Surrogate-model predictions

## monoclinic HfO2 (P21/c), complex of a beryllium atom occupying a hafnium site and yttrium in place of one hafnium atom
ML-estimated HSE06 results
binding energy (positive if they attract) (between neutral defects): 1.48 eV